monoclinic CoGaO₃ (C2/c)
functional: ML-r2SCAN+U
shear modulus: 94 GPa